Estimates for ideal, clean interfaces

{"formula": "bcc Mo (110)/orthorhombic Ru2Si (010)", "xc": "ML-predicted r²SCAN+rVV10", "work of separation (WoS) [J/m²]": 5.22}
{"formula": "α-V3S (110)/tetragonal Mo5Si3 (100)", "xc": "ML-predicted r²SCAN+rVV10", "work of separation (WoS) [J/m²]": 4.19}
{"formula": "tetragonal Zr9S2 (001)/α-V3S (110)", "xc": "ML-predicted r²SCAN+rVV10", "work of separation (WoS) [J/m²]": 3.31}
{"formula": "cubic ZnSe (100)/hexagonal ZnS (10-10) [4H polytype]", "xc": "ML-predicted r²SCAN+rVV10", "work of separation (WoS) [J/m²]": 0.59}
{"formula": "brookite-structured TiO2 (001)/Ni (111) interface", "xc": "ML-predicted r²SCAN+rVV10", "remark": "this method failed a lab check: a work of adhesion's change between two substrates", "interfacial cleavage energy [J/m²]": 1.4}
{"formula": "tetragonal ZrAl3 (001)/kagome CoSn (10-10)", "xc": "ML-predicted r²SCAN+rVV10", "work of separation (WoS) [J/m²]": 2.95}
{"formula": "cubic GaP (110)/orthorhombic Sr3P4 (010)", "xc": "ML-predicted r²SCAN+rVV10", "work of separation (WoS) [J/m²]": 0.94}
{"formula": "trigonal TiSe2 (0001)/rutile RuO2 (110)", "xc": "ML-predicted r²SCAN+rVV10", "work of separation (WoS) [J/m²]": 0.39}
{"formula": "LaPO4 (001)/Pb (111) interface", "xc": "ML-predicted r²SCAN+rVV10", "remark": "this method failed a lab check: a work of adhesion's change between two substrates", "interfacial cleavage energy [J/m²]": 0.4}
{"formula": "cubic NiAl (110)/trigonal MgI2 (0001)", "xc": "ML-predicted r²SCAN+rVV10", "remark": "this method failed a lab check: work of separation", "work of separation (WoS) [J/m²]": 0.24}
{"formula": "CrB-type TaB (010)/orthorhombic FeB (110)", "xc": "ML-predicted r²SCAN+rVV10", "work of separation (WoS) [J/m²]": 4.75}
{"formula": "cubic NbC (100)/hexagonal Nb2GaC (0001)", "xc": "ML-predicted r²SCAN+rVV10", "work of separation (WoS) [J/m²]": 4.11}
{"formula": "B1 KI (110)/pyrochlore Lu2Sn2O7 (110)", "xc": "ML-predicted r²SCAN+rVV10", "work of separation (WoS) [J/m²]": 0.47}
{"formula": "Pbcn W2C(010) on I4/mcm Ir3Si(101)", "xc": "ML-predicted r²SCAN+rVV10", "work of separation (WoS) [J/m²]": 5.26}
{"formula": "tetragonal Ni3P (100)/hexagonal C (0001)", "xc": "ML-predicted r²SCAN+rVV10", "work of separation (WoS) [J/m²]": 0.73}
{"formula": "cubic ZrN (100)/half-Heusler TmNiSb (110)", "xc": "ML-predicted r²SCAN+rVV10", "remark": "this method failed a lab check: work of separation", "work of separation (WoS) [J/m²]": 1.78}
{"formula": "Pm-3m SrTiO3(110) on Immm LiC(101)", "xc": "ML-predicted r²SCAN+rVV10", "work of separation (WoS) [J/m²]": 0.68}
{"formula": "orthorhombic CaTiO3 (010)/cubic CaO (100)", "xc": "ML-predicted r²SCAN+rVV10", "work of separation (WoS) [J/m²]": 1.08}
{"formula": "Immm Nb3B4(001) on P4/mmm K2PtCl4(001)", "xc": "ML-predicted r²SCAN+rVV10", "remark": "this method failed a lab check: work of separation", "work of separation (WoS) [J/m²]": 1.62}
{"formula": "hexagonal NaO (0001)/hexagonal AlN (0001)A", "xc": "ML-predicted r²SCAN+rVV10", "work of separation (WoS) [J/m²]": 1.73}
{"formula": "I4/mmm TiAl3(101) on P63/mmc Mg(0001)", "xc": "ML-predicted r²SCAN+rVV10", "work of separation (WoS) [J/m²]": 1.96}
{"formula": "C15 MgCu2 (111)/monoclinic Ta2O5 (100)", "xc": "ML-predicted r²SCAN+rVV10", "remark": "this method failed a lab check: work of separation", "work of separation (WoS) [J/m²]": 1.32}
{"formula": "tetragonal BaNb4O6 (001)/hexagonal MoSe2 (0001)", "xc": "ML-predicted r²SCAN+rVV10", "remark": "this method failed a lab check: work of separation", "work of separation (WoS) [J/m²]": 0.78}
{"formula": "orthorhombic FeP2 (101)/tetragonal Ga2AsP (001) [zincblende (100)]", "xc": "ML-predicted r²SCAN+rVV10", "work of separation (WoS) [J/m²]": 1.82}